Estimated by a model fitted to DFT

According to surrogate r2SCAN+rVV10, Pm-3m YAg(110) on P3221 SiO2(10-10) (remark: this method failed a lab check: work of separation) has a work per unit area to separate the interface into two free surfaces of 3.36 J m⁻². According to surrogate r2SCAN+rVV10, YB12 (111) (Fm-3m) on MgO2H2 (0001) (P-3m1) (remark: this method failed a lab check: work of separation) has a work per unit area to separate the interface into two free surfaces of 0.44 J m⁻². At the surrogate r2SCAN+rVV10 level, Pt2Si (112) (I4/mmm) on InGaO3 (0001) (P63/mmc) (remark: this method failed a lab check: work of separation) shows a work per unit area to separate the interface into two free surfaces of 1.29 J m⁻². At the surrogate r2SCAN+rVV10 level, Nb2Se (001) (C2/m) on Ni3C (10-14) (R-3c) shows a work per unit area to separate the interface into two free surfaces of 2.5 J m⁻². At the surrogate r2SCAN+rVV10 level, Pd (111) (Fm-3m) on Y2BiO2 (101) (I4/mmm) shows a work per unit area to separate the interface into two free surfaces of 2.04 J m⁻². According to surrogate r2SCAN+rVV10, Cs (110) (Im-3m) on K2S (111) (Fm-3m) (remark: this method failed a lab check: work of separation) has a work per unit area to separate the interface into two free surfaces of 0.17 J m⁻². At the surrogate r2SCAN+rVV10 level, Re (10-11) (P63/mmc) on KH (100) (Fm-3m) (remark: this method failed a lab check: work of separation) shows a work per unit area to separate the interface into two free surfaces of 1 J m⁻². At the surrogate r2SCAN+rVV10 level, NiGe (001) (Pnma) on CoAl (110) (Pm-3m) shows a work per unit area to separate the interface into two free surfaces of 2.86 J m⁻². At the surrogate r2SCAN+rVV10 level, PrN (100) (Fm-3m) on Zr3GeO8 (001) (I-42m) shows a work per unit area to separate the interface into two free surfaces of 1.64 J m⁻². According to surrogate r2SCAN+rVV10, CuI (10-10) (P63mc) on Ba2PbO4 (112) (I4/mmm) has a work per unit area to separate the interface into two free surfaces of 0.66 J m⁻². According to surrogate r2SCAN+rVV10, Pm-3m AuZn(100) on Im-3m Ta(110) has a work per unit area to separate the interface into two free surfaces of 3.71 J m⁻². According to surrogate r2SCAN+rVV10, Pm-3m NdCd(111) on P4/mmm MnPt(101) has a work per unit area to separate the interface into two free surfaces of 2.9 J m⁻².